Learned estimates of DFT results.

Task: estimate the ML-r2SCAN result for PbZnO₂ in Pnnm (remark: without LO-TO splitting).
Answer: maximum zone-center phonon frequency (no LO-TO splitting) 617 1/cm

Task: estimate the ML-r2SCAN result for K₇ScMnS₆ in Aem2 (remark: without LO-TO splitting).
Answer: maximum zone-center phonon frequency (no LO-TO splitting) 351 1/cm

Task: estimate the ML-r2SCAN result for copper dioxide in P2₁/c (remark: without LO-TO splitting).
Answer: maximum zone-center phonon frequency (no LO-TO splitting) 940 1/cm

Q: What does ML-r²SCAN+rVV10 give for MgThN2 in R-3m (remark: without LO-TO splitting)?
A: The maximum zone-center phonon frequency (no LO-TO splitting) is 575 1/cm.

Task: estimate the ML-PBE0 result for GdZn₃Pb₃F₂₁ in P42₁2 (remark: without LO-TO splitting).
Answer: maximum zone-center phonon frequency (no LO-TO splitting) 591 1/cm

Task: estimate the ML-r2SCAN result for cubic potassium tantalum oxide (remark: without LO-TO splitting).
Answer: maximum zone-center phonon frequency (no LO-TO splitting) 514 1/cm

Q: What does ML-r2SCAN give for Hf₃SbN₂ in P6₃/mmc (remark: without LO-TO splitting)?
A: The maximum zone-center phonon frequency (no LO-TO splitting) is 520 1/cm.

Task: estimate the ML-r²SCAN+rVV10 result for CsRbMnTeSe in P1̄ (remark: without LO-TO splitting).
Answer: maximum zone-center phonon frequency (no LO-TO splitting) 223 1/cm